{"formula": "intermetallic ZrCo₄Sn", "sg": "F4̄3m", "xc": "ML-r2SCAN meta-GGA", "energy of formation [eV/atom]": -0.13}
{"formula": "intermetallic Ba₂AuAl₇", "sg": "P4mm", "xc": "ML-r2SCAN meta-GGA", "shear modulus [GPa]": 38.5}